Estimates from a network trained on simulations for known or invented materials (not first-principles results)

We ran ML-PBEsol + spin-orbit coupling on PrSiSn3Pd6 [No. 187] and found that its electrical resistivity at 300 K is 31.6 μΩ·cm.
When Mn2SbO2(AsO4) [No. 62] is calculated with ML-r2SCAN+U, the static relative permittivity is 11.3.
We ran ML-r²SCAN on the (11-20) surface of SrCu4Au [P-6m2] and found that its electron work function is 3.66 eV.
We ran ML-r²SCAN on the Mg_Ga + Ga_Mg antisite pair in Ca6MgGa5 [No. 65] (charge: 0) and found that its ΔE for site exchange of a nearby atom pair is 0.05 eV.
We ran ML-r²SCAN on the (11-20) surface of Ba6H5O [R-3c] and found that its specific surface energy is 0.34 J/m2.
We ran ML-r2SCAN+rVV10 on Ca3Mn2Cu2Sb4 [No. 164] (remark: without LO-TO splitting) and found that its highest phonon wavenumber at q = 0 (without LO–TO splitting) is 233 cm-1.
When Ca2Si(011) (Pnma) covered by GaGeTe(0001) (R-3m) is calculated with ML-r2SCAN+rVV10 (remark: this method failed a lab check), the ideal work of separation is 0.60 J/m2.
When interstitial In (In_i) diffusion in In8Sb7P [No. 216] (ion charge: 3, path: the easiest) is calculated with ML-HSE06 on a learned potential's paths, the migration barrier is 0.75 eV.
We ran ML-r2SCAN+rVV10 on Imma SiB3(110) on P63/mmc Hf2S(0001) (remark: this method failed a lab check) and found that its ideal work of separation is 4.18 J/m2.
When the Hf_O + O_Hf antisite pair in Hf12O23 [No. 165] (charge: 0) is calculated with ML-r2SCAN+U, the ΔE for site exchange of a nearby atom pair is 8.64 eV.
When the rutile-structured ZnF2(110)–Co(0001) interface is calculated with ML-r2SCAN+rVV10 with HSE06 band edges, the n-SBH is 1.70 eV.
We ran ML-r²SCAN on the (01-12) surface of KSc(SO4)2 [P-3m1] and found that its ionization potential is 7.57 eV.
We ran ML-r2SCAN+rVV10 with HSE06 band edges on Sr at the Mg position (SrMg) in Mg2TeSe [No. 8] (growth conditions giving the lowest defect formation energy) (remark: further charges may be stable) and found that its defect formation energy with E_F halfway between the VBM and CBM is 0.95 eV.
When interstitial H in HfO2 [Pca21] (in the growth that favours it most) is calculated with ML-r2SCAN with HSE06 band edges (remark: further charges may be stable), the defect formation energy with E_F halfway between the VBM and CBM is 1.28 eV.
We ran ML-r²SCAN on the (0001) face of BaNb2P4 [No. 149] and found that its specific surface energy is 0.66 J/m2.
We ran ML-r2SCAN+rVV10 on CaCdSe2 [No. 166] and found that its bulk modulus B is 61 GPa.
When BaZrO3/CaHfO3 on BaTiO3(001) is calculated with an ML model of a dielectric-dependent hybrid + spin-orbit coupling (remark: this method failed a lab check), the E_c(second layer) - E_c(first layer) is 1.47 eV.
When Ni4S7 [No. 227] is calculated with ML-r2SCAN+rVV10, the estimated band gap is 0.00 eV.
When amorphous Se65Al35 oxide is calculated with ML-r²SCAN (remark: a learned potential made the glass), the formation energy is -2.03 eV/atom.
We ran ML-r2SCAN+rVV10 with HSE06 band edges on the ML SnSe/CoSi2(111) interface (remark: this method failed a lab check) and found that its n-SBH is 1.02 eV.
When β-AlGaO3/β-Al0.75In0.25GaO3 on β-Al0.25In0.25Ga1.5O3(001) is calculated with an ML model of a dielectric-dependent hybrid + spin-orbit coupling (remark: this method failed a lab check), the E_c(second layer) - E_c(first layer) is -0.42 eV.
When amorphous In16.6Ta10.4W5.5O67.5 is calculated with ML-r2SCAN with HSE06's shift (remark: a learned potential made the glass; this method failed a lab check), the estimated optical band gap (Tauc) is 4.02 eV.
We ran ML-r²SCAN on Co2RhIn [No. 225] and found that its bulk modulus B is 170 GPa.
When the (310) face of Na4Zr3O8 [No. 213] (from the bulk band edges) is calculated with ML-r²SCAN, the ionization potential is 5.56 eV.
When Ag3IrF8 [No. 5] is calculated with ML-r2SCAN+U, the formation energy from the elements is -1.47 eV/atom.
When R-3 ZnSnF6(01-12) on Fm-3m RbCl(100) is calculated with ML-r2SCAN+rVV10 with HSE06 band edges, the E_v(film) - E_v(substrate) is -4.35 eV.
We ran ML-r²SCAN on Ti2Co2Ta [No. 127] and found that its ω_p is 2.95 eV.
When ReRuOsIr [No. 38] is calculated with ML-r²SCAN, the ω_p is 5.98 eV.
We ran ML-r²SCAN on the (110) face of SrNbVO6 [No. 2] and found that its specific surface energy is 0.61 J/m2.
We ran ML-r²SCAN on NaH2PO4 [Pc] and found that its high-frequency dielectric constant ε_∞ (r2SCAN) is 2.23.
We ran ML-r2SCAN+rVV10 on the (010) face of La3Co2Al3 [No. 63] and found that its electron work function is 2.51 eV.
We ran ML-r²SCAN on CoNiP [No. 8] and found that its electrical resistivity at 300 K is 35.8 μΩ·cm.